Machine-learning estimates:

Calculations on PtBaSi (space group C2/m) with ML-r2SCAN+rVV10 yield a reflectivity for light of wavelength 650 nm of 46.2 %. Calculations on Zn4Au4Co3 (space group Immm) with ML-DFT (r2SCAN) yield a reflectivity for light of wavelength 650 nm of 65.9 %. Calculations on Pt2FeNb (space group Fm-3m) with ML-DFT (r2SCAN) yield a reflectivity for light of wavelength 650 nm of 56.8 %. Calculations on TlZn6Sb (space group P4/mmm) with ML-DFT (r2SCAN) yield a reflectivity for light of wavelength 650 nm of 79.9 %. Calculations on BiFeSc2 (space group P4/mmm) with ML-DFT (r2SCAN) yield a reflectivity for light of wavelength 650 nm of 51.7 %. With ML-DFT (r2SCAN), we obtain for Sr2IrPd3Ga4 (space group P-4m2) a reflectivity for light of wavelength 650 nm of 67.3 %. With ML-DFT (r2SCAN), we obtain for GaZnPtSc (space group F-43m) a reflectivity for light of wavelength 650 nm of 63.9 %. With ML-DFT (r2SCAN), we obtain for V4MoU2N (space group P-3m1) a reflectivity for light of wavelength 650 nm of 62.1 %. With ML-DFT (r2SCAN), we obtain for CrRhPd6 (space group P4/mmm) a reflectivity for light of wavelength 650 nm of 71.7 %. With ML-DFT (r2SCAN), we obtain for Mg3Rh4Sc (space group I4/mmm) a reflectivity for light of wavelength 650 nm of 55.8 %. With ML-DFT (r2SCAN), we obtain for Ba4ZnIn3Si4Ni4 (space group P-1) a reflectivity for light of wavelength 650 nm of 50.4 %. Calculations on ordered Ti0.5Hf0.5Ag3 (space group C2/m) with ML-DFT (r2SCAN) yield a reflectivity for light of wavelength 650 nm of 54.2 %.